Crystal	Space group	System	Functional	Formation energy of a close antisite pair [eV]
ZnGe	No. 62	zinc–germanium anti-site defect pair, charge: 0	ML-r2SCAN meta-GGA	0.73
Bi₂Zn₂Ca₂Se	No. 194	bismuth–zinc anti-site defect pair, charge: 0	ML-r2SCAN+rVV10	2.78
Cu₂CaO₃	No. 59	calcium–copper anti-site defect pair, charge: 0	ML-r2SCAN meta-GGA	1.50
IrNb₂Ti₈	No. 12	niobium–titanium anti-site defect pair, charge: 0	ML-r2SCAN meta-GGA	-0.09
HfCuZn2	Cmcm	Cu and Zn on each other's sites, charge: 0	ML-r2SCAN meta-GGA	0.19
InRh₃Ba₆	No. 11	rhodium–indium anti-site defect pair, charge: 0	ML-r2SCAN meta-GGA	0.85
La4SiAs2Se	P2/m	As and Si on each other's sites, charge: 0	ML-r2SCAN+rVV10	-0.09
Ga₃TlAs₄	No. 215	gallium–thallium anti-site defect pair, charge: 0	ML-r2SCAN+rVV10	-0.16
PtTiSi	No. 62	platinum–titanium anti-site defect pair, charge: 0	ML-r2SCAN meta-GGA	2.84
Y2VO5	C2/c	V and Y on each other's sites, charge: 0	ML-r2SCAN+U	2.43
Au₂CoMnHf₂	No. 166	cobalt–manganese anti-site defect pair, charge: 0	ML-r2SCAN meta-GGA	0.16
Sc5CS4	I4/mmm	Sc and C on each other's sites, charge: 0	ML-r2SCAN meta-GGA	8.13
Be27PoS26	F-43m	Po and Be on each other's sites, charge: 0	ML-r2SCAN+rVV10	6.20
SrSnP	P4/nmm	Sr and Sn on each other's sites, charge: 0	ML-r2SCAN+rVV10	2.28
chalcopyrite BeGeP₂	-	germanium–beryllium anti-site defect pair, charge: 0	ML-r2SCAN meta-GGA	1.19
BaRu2Sn2B	P4/mmm	B and Ru on each other's sites, charge: 0	ML-r2SCAN meta-GGA	3.18
AlAs	F-43m	Al and As on each other's sites, charge: 0	ML-r2SCAN meta-GGA	4.83
Al₃Li₅	No. 140	aluminum–lithium anti-site defect pair, charge: 0	ML-r2SCAN meta-GGA	0.63
Sc₅Y₃O₁₂	No. 7	scandium–yttrium anti-site defect pair, charge: 0	ML-r2SCAN meta-GGA	0.26
Ce₂CaK₃O₆	No. 12	cerium–calcium anti-site defect pair, charge: 0	ML-r2SCAN+U	0.18
dibromine trioxide	No. 2	oxygen–bromine anti-site defect pair, charge: 0	ML-r2SCAN meta-GGA	1.03
Y₄NS	No. 10	nitrogen–sulfur anti-site defect pair, charge: 0	ML-r2SCAN meta-GGA	0.47
Hg₂AgBS₄	No. 82	boron–sulfur anti-site defect pair, charge: 0	ML-r2SCAN+rVV10	4.53
IrMn₂S₆	No. 7	manganese–iridium anti-site defect pair, charge: 0	ML-r2SCAN meta-GGA	0.00
FeGe2	I4/mcm	Fe and Ge on each other's sites, charge: 0	ML-r2SCAN meta-GGA	2.88
InZn₂Al₂LaO₈	No. 74	oxygen–aluminum anti-site defect pair, charge: 0	ML-r2SCAN meta-GGA	8.98
IrYLaO₆	No. 163	iridium–lanthanum anti-site defect pair, charge: 0	ML-r2SCAN meta-GGA	4.77
PdSe5	Cmcm	Se and Pd on each other's sites, charge: 0	ML-r2SCAN+rVV10	1.09
Mg4IrO6	R-3c	Ir and Mg on each other's sites, charge: 0	ML-r2SCAN meta-GGA	1.48
Sr₃P₃O₁₀Cl	No. 62	phosphorus–strontium anti-site defect pair, charge: 0	ML-r2SCAN meta-GGA	6.48
Al₂CaAs₂	No. 194	aluminum–arsenic anti-site defect pair, charge: 0	ML-r2SCAN meta-GGA	3.80
barium germanate	No. 148	germanium–barium anti-site defect pair, charge: 0	ML-r2SCAN meta-GGA	5.15